* monolayer platinum ditelluride/zinc(101̄0): ML-r2SCAN+rVV10 with HSE06 band edges (remark: this method failed a lab check) Ec − EF at the interface 0.7 eV
* a-SiO₂/a-HfO₂ interface with Rb–Dy oxide interlayer (cation ratio 75:25): ML-r2SCAN (remark: a learned potential made the glass; this method failed a lab check; the HfO2 is largely crystalline) change in threshold voltage -1.72 V
* Sn₂Cu₂SrTe₄ (space group Cm): ML-HSE06 predicted energy band gap 0.8 eV
* indium phosphide/In₀.₇₅Ga₀.₂₅As₀.₃₁₂₅P₀.₆₈₇₅ heterojunction grown on InP(001): ML-HSE06 with spin–orbit coupling (remark: this method failed a lab check) conduction-band offset (In₀.₇₅Ga₀.₂₅As₀.₃₁₂₅P₀.₆₈₇₅ minus InP) -0.1 eV
* P₁₉.₇Ba₆.₈Ge₅.₈O₆₇.₇ glass: ML-r2SCAN+rVV10 (remark: a learned potential made the glass) volumetric mass density 3.5 g cm⁻³
* amorphous As79Ta21 oxide: an ML model of a learned potential volumetric mass density 4.4 g cm⁻³
* Y₇BiO₁₂ (space group I2₁2₁2₁): ML-HSE06 predicted energy band gap 4.0 eV
* RuYBa₃O₆ (space group R3̄c): ML-HSE06 predicted energy band gap 1.9 eV
* CuZn(110)–indium oxide (112̄0) (corundum type) interface: ML-r2SCAN+rVV10 (remark: this method failed a lab check) interfacial cleavage energy 1.5 J m⁻²
* thallium(0001)–anti-rutile-type dititanium nitride (110) interface: ML-r2SCAN+rVV10 (remark: this method failed a lab check) interfacial cleavage energy 2.1 J m⁻²
* trigonal tellurium(101̄0) grown on scheelite calcium tungstate (112): ML-r2SCAN+rVV10 with HSE06 band edges valence-band offset (Te minus CaWO₄) 3.7 eV
* ScYO₃ (space group P6₃cm), Cl-on-O substitution: ML-HSE06 (remark: further charges may be stable) (+/0) level relative to the valence band maximum 4.4 eV
* Ga₃La₃Ge (space group Imm2): ML-r2SCAN modulus of rigidity 42 GPa
* SrCaTi2O6 (space group Pmc21): ML-HSE06 electronic dielectric constant 4.9
* SmZnAsO (space group P4/nmm): ML-r2SCAN (remark: 4f levels left out) predicted energy band gap 1.4 eV
* rhombohedral bismuth selenide (0001) grown on rhombohedral palladium(II) selenide (0001): ML-r2SCAN+rVV10 with HSE06 band edges valence-band offset (Bi₂Se₃ minus PdSe) -0.4 eV
* Ti₃AlSr₄O₁₂ (space group C2/m): ML-r2SCAN Drude plasma frequency 1.5 eV
* osmium(0001)–gallium oxide (011̄2) (corundum type) interface: ML-r2SCAN+rVV10 with HSE06 band edges Ec − EF at the interface 1.5 eV
* a-SiO₂/a-HfO₂ interface with Eu–Sr oxide interlayer (cation ratio 75:25): ML-r2SCAN (remark: a learned potential made the glass; this method failed a lab check; the HfO2 is largely crystalline) change in threshold voltage -0.62 V
* Ti₁₇.₃Si₁₆O₆₆.₇ glass: ML-HSE06 (remark: a learned potential made the glass) predicted band gap Eg including band-tail states 4.4 eV
* gold(001)–rock salt-type strontium oxide (110) interface: ML-r2SCAN+rVV10 (remark: this method failed a lab check) interfacial cleavage energy 1.3 J m⁻²
* monoclinic tantalum diarsenide (100) contact on hexagonal scandium oxysulfide (0001): ML-r2SCAN+rVV10 with HSE06 band edges (remark: this method failed a lab check) Ec − EF at the interface 1.1 eV
* β-Al₁.₂₅In₀.₂₅Y₀.₅O₃/β-Ga₁.₇₅In₀.₂₅O₃ heterojunction grown on β-Al₀.₇₅In₀.₂₅GaO₃(001): an ML model of a dielectric-dependent hybrid with spin–orbit coupling (remark: this method failed a lab check) conduction-band offset (β-In₀.₂₅Ga₁.₇₅O₃ minus β-Al₁.₂₅In₀.₂₅Y₀.₅O₃) -1.5 eV
* Mn3LiO (space group Cmcm): ML-r2SCAN bulk modulus B0 75 GPa